A fitted model's guesses for real and hypothetical materials (not simulated directly).

We ran ML-r2SCAN+rVV10 on Si35Al49H9O7 glass (2.879 g/cc) (remark: a learned potential made the glass) and found that its Young's modulus is 148 GPa.

When amorphous Al70B15Ir15 oxide is calculated with ML-r²SCAN (remark: a learned potential made the glass), the static dielectric constant is 9.

We ran ML-r²SCAN on Ni14Hg3GeAs8 in Aea2 and found that its bulk modulus is 137 GPa.

We ran ML-r2SCAN+rVV10 on rock-salt NbN(100) grown on hexagonal La10Si8O3(10-10) (remark: this method failed a lab check) and found that its work of separation is 1.6 J/m².

When the (110) surface of Y3Mg2Zr2 in Cmmm is calculated with ML-r²SCAN, the work function is 3.3 eV.

We ran ML-r²SCAN on Y2SiS in Cmcm and found that its shear modulus is 58 GPa.

When Ag2ZrS3 in C2/m is calculated with ML-r²SCAN, the hole mass is 0.9 m_e.

We ran ML-RPBE on a Mn6In29(01-1) slab in P-1 and found that its adsorption energy of C by RPBE is 2.9 eV.

When NiAl(110) in contact with MgTiO3(10−14) is calculated with ML-r2SCAN+rVV10 with HSE06 band edges, the electron barrier is 1.0 eV.

We ran ML-r²SCAN on Cs2Cr3Te4 in Fmm2 and found that its mean lattice thermal conductivity with one isotope of each element at 300 K by the Boltzmann equation in r2SCAN is 0.6 W/(m K).

We ran ML-r2SCAN+U on Sr2CoPdO4 in Pc and found that its formation energy is -2.0 eV/atom.

We ran ML-r2SCAN+rVV10 with HSE06 band edges on the orthorhombic Pd3B(001)/cubic CdS(110) interface (remark: this method failed a lab check) and found that its electron barrier is 0.3 eV.

When a Cu72Si23Bi(10-12) slab in P-6m2 is calculated with ML-r²SCAN, the work function is 4.6 eV.

When a RhSb contact to diamond(001) is calculated with ML-r2SCAN with HSE06 band edges (remark: this method failed a lab check), the electron barrier is 4.5 eV.

When CuPd(110) in contact with AlPO4(10−12) is calculated with ML-r2SCAN+rVV10 with HSE06 band edges, the electron barrier is 3.2 eV.

We ran ML-r²SCAN on crystalline MgNb on amorphous HfO2 (remark: a learned potential made the glass; this method failed a lab check) and found that its effective work function is 3.5 eV.

When amorphous Sb30Nb3Te67 is calculated with ML-r2SCAN with HSE06's shift (remark: a learned potential made the glass; this method failed a lab check), the predicted Tauc gap is 0.6 eV.

We ran ML-r2SCAN+rVV10 on Sr8Sb2As3F in I-4 and found that its mean electron effective mass is 0.4 m_e.

When a film of rhombohedral BiI3(0001) on cubic Si(100), coincidence cell 4 is calculated with ML-r2SCAN+rVV10 with HSE06 band edges, the valence offset (film less substrate) is -1.3 eV.

When amorphous Zr38Ta37Nb25 oxide is calculated with ML-r2SCAN+rVV10 (remark: a learned potential made the glass), the formation energy is -3.2 eV/atom.

When Fm-3m Ag(100) on I-4 ZnGa2S4(100) is calculated with ML-r2SCAN+rVV10 with HSE06 band edges (remark: this method failed a lab check), the electron barrier is 1.6 eV.

We ran ML-r2SCAN+rVV10 on C17H14O4 in P-1 (remark: without LO-TO splitting) and found that its highest zone-center phonon frequency is 3206 cm-1.

When YSb3O9 in P-4 (at 300 K) is calculated with ML-r²SCAN, the isotopically pure lattice thermal conductivity is 6 W/(m K).

We ran ML-r2SCAN+rVV10 on the MoSi2(110)–ML GaS interface and found that its unrelaxed work of separation is 0.6 J/m².